Surrogate-model predictions

With ML-predicted r²SCAN+rVV10, we obtain for the NiGe (011) (MnP structure)/Y (0001) interface (remark: this method has passed no lab check, and failed one on pairs that react) an ideal work of separation (W_sep) of 3.3 J/m2.
Calculations on R-3m NaRhO2(10-14) on I4/mmm BaO2(001) with ML-predicted r²SCAN+rVV10 yield a separation work of 0.8 J/m2.
Calculations on the ZrO2 (100) (polar orthorhombic hafnia structure)/Cr (110) interface with ML-predicted r²SCAN+rVV10 (remark: this method failed a lab check: a work of adhesion's change between two substrates) yield an ideal work of separation (W_sep) of 2.2 J/m2.
With ML-predicted r²SCAN+rVV10, we obtain for a film of Hf3Al3C5 (0001) on BaTe2 (100) (remark: this method failed a lab check: work of separation) a separation work of 2 J/m2.